Machine-learning estimates, not calculations

The Be_Si–Pd_C pair in 4H-carborundum was studied in surrogate HSE06, where its E_bind for Be_Si^2- + Pd_C^1+ -> (Be_Si–Pd_C)^1- (energy cost of separating the pair) equals 2.7 eV. Within ML-estimated HSE06, interstitial Nb (Nb_i) diffusion in cubic zinc monosulfide (ZnS) (#216) (zinc-blende, +3 charge state) is found to have a migration barrier of 1.36 eV. Within ML-predicted HSE06, interstitial Fe (Fe_i) diffusion in hexagonal aluminium nitride (AlN) (#186) (wurtzite, +3 charge state) is found to have a migration barrier of 2.13 eV. Within ML-estimated HSE06, Ti on Mo's site next to Ti on Mo's site in 2H-MoS2 (P63/mmc) (remark: shallow levels aren't counted) is found to have a (1-/2-) double acceptor level above the valence band of 0.51 eV. The Na_Ga–Sn_Ga pair in monoclinic gallium sesquioxide was studied in surrogate HSE06, where its E_bind for neutral pair from neutral constituents (energy cost of separating the pair) equals 3.57 eV. Within ML-predicted HSE06, As on Si's site next to interstitial Si in α-quartz SiO2 (P3221) is found to have an E_bind for As_Si^1- + Si_i^0 -> (As_Si–Si_i)^1- (energy cost of separating the pair) of 2.18 eV. Be on Zr's site next to Li on Zr's site in monoclinic ZrO2 (P21/c) was studied in estimated HSE06, where its E_bind for neutral pair from neutral constituents (energy cost of separating the pair) equals 1.53 eV. Within ML-HSE06, the Mg_Y–F_i pair in cubic yttrium sesquioxide (#206) is found to have an E_bind for neutral pair from neutral constituents (energy cost of separating the pair) of 1.1 eV. The Lu_Ga–Sn_Ga pair in monoclinic indium gallium zinc oxide (InGaZnO4) (#10) (ordered arrangement of the alloy atoms) was studied in surrogate HSE06, where its E_bind for Lu_Ga^0 + Sn_Ga^1+ -> (Lu_Ga–Sn_Ga)^1+ (energy cost of separating the pair) equals 0.03 eV. The Sc_C–Sn_C pair in diamond (carbon) was studied in ML-predicted HSE06, where its E_bind for p-type limit, E_F = E_v (energy cost of separating the pair) equals 4.34 eV. Within estimated r2SCAN, interstitial Zr (Zr_i) diffusion in tetragonal tin(IV) oxide (SnO2) (#136) (rutile, +2 charge state) is found to have a migration barrier of 1.45 eV. The As_In–H_i pair in ZB indium monophosphide was studied in surrogate HSE06, where its E_bind for As_In^0 + H_i^1+ -> (As_In–H_i)^1+ (energy cost of separating the pair) equals 1.25 eV.